* Sc2O(CN2) [R3m]: ML-r²SCAN electron band mass 1.33 m0
* lead(IV) sulfide [P-3m1]: ML-HSE06+D3 ΔE_f -0.07 eV/atom
* YSeS(011) surface [P-1]: ML-r²SCAN valence band maximum below the vacuum level 6.02 eV
* a-Sb32Te32Se36: ML-r2SCAN with HSE06's shift (remark: a learned potential made the glass; this method failed a lab check) estimated optical band gap (Tauc) 0.87 eV
* Pb4HfMn3O12 [I4mm], migration of the lead interstitial, ion charge: 2, path: the easiest: ML-r2SCAN on a learned potential's paths migration energy ΔE_m 0.23 eV
* Sb(0001) on LiF(110) (rock salt structure): ML-r2SCAN+rVV10 with HSE06 band edges electron Schottky barrier 6.35 eV
* Ba2Cr3O10 [Pmn21]: ML-HSEsol estimated band-gap energy 2.55 eV
* TeO2Cl2 [Pnma]: ML-HSE06 electronic dielectric constant 3.52
* Zr2Al3 [Fdd2]: ML-r²SCAN ΔE_f -0.56 eV/atom
* film of I4_1/a BaMoO4(001) on P4mm BaTiO3(100), fit 2: ML-r2SCAN+rVV10 with HSE06 band edges valence-band offset (BaMoO4 minus BaTiO3) -1.44 eV
* iron orthoniobate(100) surface [Pmc2_1]: ML-r²SCAN valence band maximum below the vacuum level 7.37 eV
* Sc5AgSe4 [I4/m], (110) surface: ML-r²SCAN vacuum work function 3.13 eV
* amorphous SiO2/HfO2 gate stack with 10.9×10¹⁴ cations/cm² in its ThO_x dipole layer: ML-r²SCAN (remark: a learned potential made the glass; this method failed a lab check; the HfO2 is largely crystalline) shift in threshold voltage -0.413 V
* YPd6Al4 [P-6m2]: ML-r²SCAN estimated band-gap energy 0.00 eV
* MgSnGe2As4 [I-4], Mg and Sn on each other's sites, charge: 0: ML-r²SCAN energy required to interchange two atoms on nearby lattice sites 0.14 eV
* a-(SnO2)0.611(Ga2O3)0.222(In2O3)0.167: ML-r²SCAN (remark: a learned potential made the glass) DC dielectric constant 14.2
* interface between OsO2 and ZnO(10-10): ML-r2SCAN with HSE06 band edges (remark: this method failed a lab check) electron Schottky barrier 0.73 eV
* Ag2Zn3 [Fdd2]: ML-r2SCAN+rVV10 estimated band-gap energy 0.00 eV
* amorphous Si96Al4 oxynitride with 12% N: ML-r2SCAN+rVV10 (remark: a learned potential made the glass) modulus of elasticity 88 GPa
* TlSc4N3 [P6_3/mmc]: ML-PBEsol room-temperature resistivity 17.7 μΩ cm
* interface of BaSn0.75Ge0.25O3 with Ba0.5Pb0.5ZrO3, (001) orientation, at the in-plane lattice constant of KTaO3: an ML model of a dielectric-dependent hybrid+SOC (remark: this method failed a lab check) valence-band offset (BaSn0.75Ge0.25O3 minus Ba0.5Pb0.5ZrO3) -1.09 eV
* strontium hexafluorogermanate [P4_2/m], evaluated at temperature T = 300 K: ML-r²SCAN κ_L (isotopically pure) 1.63 W/(m·K)
* monolayer ZrSe3 on TiTe2: ML-r2SCAN+rVV10 with HSE06 band edges (remark: this method failed a lab check) electron Schottky barrier 0.46 eV
* C12H12CrBi2O2Se [P-1]: ML-HSE06 estimated band-gap energy 2.94 eV